Estimated by a model fitted to DFT

The nearest-neighbour configuration of one H atom in an interstitial position and the La_Ga substitutional defect in InGaZnO4 (P2/m) (an ordered alloy) was studied in estimated HSE06, where its binding energy of the pair in charge state +1 equals 0.28 eV. Te(O) diffusing via V(O) in the 0 charge state in Ga2O3 (C2/m) (β-phase) was studied in ML-predicted r2SCAN, where its kinetic barrier to long-range diffusion equals 3.59 eV. Cl on the C sublattice adjacent to one Sn atom in place of a host C atom in C (Fd-3m) was studied in estimated HSE06 (remark: shallow levels aren't counted), where its +2/+1 level relative to the VBM equals 1.83 eV. Within ML-HSE06, a complex of Sn in place of one Si atom and a vacant C site in 4H-SiC is found to have a binding energy (positive if they attract) (Sn_Si(0) + v_C(+2) → Sn_Si–v_C(+2)) of 1.32 eV. Interstitial Be next to interstitial O in wurtzite GaN was studied in estimated HSE06 (remark: shallow levels aren't counted), where its +2/0 level, VBM-referenced equals 1.61 eV. The 1NN complex of Ca substituting for Zr with the Zr vacancy in monoclinic ZrO2 was studied in ML-predicted HSE06, where its binding energy with the Fermi level at the conduction band's bottom equals -1.05 eV. Within ML-predicted HSE06, C on the La sublattice adjacent to substitutional F on the O site in hexagonal La2O3 (P-3m1) is found to have a defect-pair binding energy for C_La(-5) + F_O(-1) → C_La–F_O(-6) of 1.08 eV. Interstitial Br atoms [-1] in BAs (F-43m) (zinc-blende) was studied in surrogate HSE06, where its migration barrier equals 1.79 eV.